Within an ML model of the study of a defect (r²SCAN, against HSE06's band edges), Ge on Sb's site in Na2ScSbTe4 (space group P2/m) (remark: further charges may be stable) is found to have a defect formation energy at mid-gap under the most favorable growth conditions of -0.17 eV.
The point defect Hᵢ in O1 Se1 (space group F4̄3m) was studied in an ML model of the study of a defect (r²SCAN, against HSE06's band edges) (remark: further charges may be stable), where its defect formation energy at mid-gap under the most favorable growth conditions equals 0.85 eV.
Within an ML model of the study of a defect (r²SCAN+rVV10, against HSE06's band edges), the point defect Hᵢ in Ag1 In1 Mg2 Se4 (space group Cm) (remark: further charges may be stable) is found to have a defect formation energy at mid-gap under the most favorable growth conditions of 1.20 eV.
The point defect Ag_Yb in Ba3 O9 Yb4 (space group R3) was studied in an ML model of the study of a defect (r²SCAN+rVV10, against HSE06's band edges, with one trapped carrier's self-interaction removed) (remark: further charges may be stable), where its defect formation energy at mid-gap under the most favorable growth conditions equals 0.81 eV.
The point defect Cl_O in Ge1 O5 Sr3 (space group P4/ncc) (in the growth regime where the defect forms most readily) was studied in ML-r²SCAN with HSE06 band edges (remark: further charges may be stable), where its formation energy with the Fermi level at midgap equals 0.68 eV.
Within ML-r²SCAN+rVV10 with HSE06 band edges, the point defect Sn_Ca in As2 Ca1 Se4 (space group C2) (in the growth regime where the defect forms most readily) (remark: further charges may be stable) is found to have a formation energy with the Fermi level at midgap of 0.30 eV.
The point defect V_F in Ba1 Cu1 F5 (space group Immm) (in the growth regime where the defect forms most readily) was studied in ML-r²SCAN with HSE06 band edges (remark: further charges may be stable), where its formation energy with the Fermi level at midgap equals 0.35 eV.
Within an ML model of the study of a defect (r²SCAN, against HSE06's band edges, with one trapped carrier's self-interaction removed), Mg on W's site in DyCuW2O8 (space group P-1) (remark: further charges may be stable) is found to have a defect formation energy at mid-gap under the most favorable growth conditions of 1.39 eV.
The point defect Fᵢ in O3 Sr1 Ti1 (space group Pm3̄m) was studied in an ML model of the study of a defect (r²SCAN, against HSE06's band edges) (remark: further charges may be stable), where its defect formation energy at mid-gap under the most favorable growth conditions equals 2.70 eV.
Within an ML model of the study of a defect (r²SCAN+rVV10, against HSE06's band edges), the point defect Hᵢ in Pb1 S1 (space group Cmcm) (remark: further charges may be stable) is found to have a defect formation energy at mid-gap under the most favorable growth conditions of 1.20 eV.
Li on Cd's site in Cd7MgTe8 (space group F-43m) (in the growth that favours it most) was studied in ML-r²SCAN+rVV10 with HSE06 band edges (remark: further charges may be stable), where its formation energy with the Fermi level at midgap equals 0.21 eV.
Si on Ga's site in GaAlSb2 (space group I-42d) (in the growth that favours it most) was studied in ML-r²SCAN+rVV10 with HSE06 band edges (remark: further charges may be stable), where its formation energy with the Fermi level at midgap equals 0.86 eV.
Within ML-r²SCAN with HSE06 band edges, F on O's site in Nb2O5 (space group C2/m) (in the growth that favours it most) (remark: further charges may be stable) is found to have a formation energy with the Fermi level at midgap of -1.09 eV.
The point defect P_C in Al1 C1 O1 Sc1 (space group P6₃mc) (in the growth regime where the defect forms most readily) was studied in ML-r²SCAN with HSE06 band edges (remark: further charges may be stable), where its formation energy with the Fermi level at midgap equals 1.29 eV.
The point defect F_O in Li3 O4 Ta1 (space group C2/c) (in the growth regime where the defect forms most readily) was studied in ML-r²SCAN with HSE06 band edges (remark: further charges may be stable), where its formation energy with the Fermi level at midgap equals -0.37 eV.
The point defect Au_Sb in F6 Li1 Sb1 (space group R3̄) (in the growth regime where the defect forms most readily) was studied in ML-r²SCAN with HSE06 band edges (remark: further charges may be stable), where its formation energy with the Fermi level at midgap equals 2.15 eV.